Rough figures, taken from calculations and perturbed at random

1. wurtzite AlN, B_Al-Y_Al complex: approximate HSE06 energy of the +1/0 transition above the valence band top 1.42 eV
2. monoclinic HfO2 (P21/c), single Hf vacancy in the first coordination shell of Nb substituting for Hf: approximate HSE06 (remark: Nb_Hf–v_Hf can rearrange into a lower defect; v_Hf(-4) may not be converged) binding energy for E_F pinned at mid-gap 1.17 eV
3. zinc-blende GaP, nearest-neighbour pair of an empty Ga lattice site and Si occupying one Ga site: approximate HSE06 (remark: Si_Ga–v_Ga can rearrange into a lower defect; v_Ga can rearrange into a lower defect) binding energy (Fermi level at the valence band's top) -0.08 eV
4. diamond-cubic Ge (Fd-3m), complex of Sb at a Ge site and Sn on the Ge site: approximate HSE06 binding energy (positive if they attract) (Fermi level at the valence band's top) -0.07 eV
5. α-Al2O3, vacancy-mediated Cl_O (V_O partner) in charge state +3: approximate HSE06 diffusion barrier (in all three dimensions) 2.29 eV
6. C, +1 state of In_C bound to a nearest-neighbour C vacancy, diamond-cubic: approximate HSE06 (remark: At the highest saddle the closed shell isn't the lowest electronic state) energy barrier for diffusion (excluding formation) (in all three dimensions) 10.93 eV
7. HfZrO4 (Pc), Al_Hf substitutional defect adjacent to W at a site normally held by Hf, an ordered alloy: approximate HSE06 (remark: some electrons of Al_Hf–W_Hf(-4) may be the host's own; Al_Hf–W_Hf(-4) may not be converged; some electrons of Al_Hf–W_Hf(-5) may be the host's own; Al_Hf–W_Hf(-5) may not be converged) transition level above valence band (-4/-5) 5.49 eV
8. 4H-SiC, C_Si-N_i pair: approximate HSE06 (remark: C_Si–N_i(+2) can rearrange into a lower defect; the host may rearrange around C_Si–N_i(+2); C_Si–N_i(+1) can rearrange into a lower defect; the host may rearrange around C_Si–N_i(+1); C_Si–N_i can rearrange into a lower defect) transition level above valence band (+2/+1) 1.06 eV
9. monoclinic ZrO2, Ge at a Zr site paired with Sr in place of one Zr atom: approximate HSE06 (remark: the host may rearrange around Ge_Zr–Sr_Zr(+1); a lower state of Ge_Zr–Sr_Zr(+1) may be missing; the host may rearrange around Sr_Zr(0)) binding energy (positive if they attract) (Ge_Zr(+1) + Sr_Zr(0) → Ge_Zr–Sr_Zr(+1)) 1.03 eV
10. crystalline InGaZnO4, with Ga and Zn ordered in rows, substitutional Zn on the Ga site and interstitial H on neighbouring sites: approximate HSE06 binding energy for Zn_Ga(-1) + H_i(+1) → Zn_Ga–H_i(0) 0.5 eV
11. diamond cubic Si (Fd-3m), interstitial Cu atom paired with Al substituting for Si at nearest-neighbour distance: approximate HSE06 binding energy with pair and constituents neutral 1.57 eV
12. tetragonal SnO, nearest-neighbor pair of Y replacing a Sn atom and Ga on the Sn site: approximate HSE06 transition level above valence band (+2/0) 0.22 eV
13. quartz-type GeO2, Al_Ge-Al_Ge complex: approximate HSE06 binding energy (positive if they attract) (Al_Ge(-1) + Al_Ge(0) → Al_Ge–Al_Ge(-1)) 0.48 eV
14. Si2N2O (Cmc21), Cr migration by the interstitial mechanism, orthorhombic, charge +2, unpaired electrons: 4: approximate HSE06 migration enthalpy (along [0 0 1]) 0.41 eV
15. wurtzite ZnO (P63mc), Na at a Zn site paired with S substituting for O: approximate HSE06 energy of the +1/-1 transition above the valence band top 0.79 eV
16. β-Ga2O3, single O vacancy in the first coordination shell of the Sn_Ga substitutional defect: approximate HSE06 (remark: Sn_Ga–v_O(+3) has rearranged away from the named sites) binding energy (Fermi level at mid-gap) -0.82 eV